VN(100)/BiOI monolayer contact | ML-r²SCAN+rVV10 with HSE06 band edges (remark: this method failed a lab check) | Φ$_{Bn}$ -0.5 eV
monolayer MoSe2 on Ti(11-20) | ML-r²SCAN+rVV10 with HSE06 band edges (remark: this method failed a lab check) | Φ$_{Bn}$ 1.0 eV
monolayer BiOI on AuAl2(111) | ML-r²SCAN+rVV10 with HSE06 band edges (remark: this method failed a lab check) | Φ$_{Bn}$ -0.6 eV
monolayer SnS on TaN(110) | ML-r²SCAN+rVV10 with HSE06 band edges (remark: this method failed a lab check) | Φ$_{Bn}$ 1.1 eV
monolayer BiOI on CoSi2(111) | ML-r²SCAN+rVV10 with HSE06 band edges (remark: this method failed a lab check) | Φ$_{Bn}$ 0.1 eV
monolayer MoSSe (S side down) on Al(100) | ML-r²SCAN+rVV10 with HSE06 band edges (remark: this method failed a lab check) | Φ$_{Bn}$ 0.4 eV
Pt$_3$Sn(111)/PtS$_2$ monolayer contact | ML-r²SCAN+rVV10 with HSE06 band edges (remark: this method failed a lab check) | Φ$_{Bn}$ 1.0 eV
Cu$_3$Au(111)/BiOBr monolayer contact | ML-r²SCAN+rVV10 with HSE06 band edges (remark: this method failed a lab check) | Φ$_{Bn}$ -0.3 eV
monolayer GaTe on Ca2N | ML-r²SCAN+rVV10 with HSE06 band edges (remark: this method failed a lab check) | Φ$_{Bn}$ 0.5 eV
graphite/TiS$_3$ monolayer contact | ML-r²SCAN+rVV10 with HSE06 band edges (remark: this method failed a lab check) | Φ$_{Bn}$ 0.3 eV
Ta(110)/WS$_2$ monolayer contact | ML-r²SCAN+rVV10 with HSE06 band edges (remark: this method failed a lab check) | Φ$_{Bn}$ 0.8 eV
NiAl(110)/MoTe$_2$ monolayer contact | ML-r²SCAN+rVV10 with HSE06 band edges (remark: this method failed a lab check) | Φ$_{Bn}$ 0.5 eV
monolayer Sb2Te3 on NiAl(110) | ML-r²SCAN+rVV10 with HSE06 band edges (remark: this method failed a lab check) | Φ$_{Bn}$ -0.3 eV
Cu(110)/ZrSe$_2$ monolayer contact | ML-r²SCAN+rVV10 with HSE06 band edges (remark: this method failed a lab check) | Φ$_{Bn}$ 0.2 eV
Nb$_2$CS$_2$/ZrNCl monolayer contact | ML-r²SCAN+rVV10 with HSE06 band edges (remark: this method failed a lab check) | Φ$_{Bn}$ 1.1 eV
Au(100)/Bi$_2$Te$_3$ monolayer contact | ML-r²SCAN+rVV10 with HSE06 band edges (remark: this method failed a lab check) | Φ$_{Bn}$ -0.6 eV